Rough figures, taken from calculations and perturbed at random

approximate HSE06 run on m-HfO2, sulfur-lithium pair (S_O–Li_i) (remark: S_O–Li_i(+5) may not be converged; a level of S_O–Li_i may be missing) finished: (5+/3+) CTL above the VBM = 1.39 eV
approximate HSE06 run on wurtzite BeO [P63mc], Li on Be's site next to a vacancy of O (remark: Li_Be–v_O(-3) is lower with its parts further apart; some electrons of Li_Be–v_O(-4) may be the host's own; Li_Be–v_O(-4) has rearranged away from the named sites; Li_Be–v_O(-4) may not be converged) finished: (3-/4-) CTL above the VBM = 9.06 eV
approximate HSE06 run on wurtzite GaN, calcium-hydrogen pair (Ca_Ga–H_i) finished: (+/0) CTL above the VBM = -0.26 eV
approximate HSE06 run on ordered Hf0.5Zr0.5O2 [Pc], tungsten-yttrium pair (W_Hf–Y_Zr), an ordered alloy finished: (-/2-) CTL above the VBM = 5.02 eV
approximate HSE06 run on wurtzite AlN [P6_3mc], germanium-sulfur pair (Ge_Al–S_N) finished: (2+/0) CTL above the VBM = 3.86 eV
approximate HSE06 run on BN [F-43m], carbon-vacancy pair (C_N–V_N) (remark: C_N–v_N can rearrange into a lower defect) finished: (+/0) CTL above the VBM = 1.33 eV
approximate HSE06 run on m-ZrO2, zirconium-site strontium (Sr_Zr) (remark: the host may rearrange around Sr_Zr(0)) finished: (0/2-) CTL above the VBM = 1.21 eV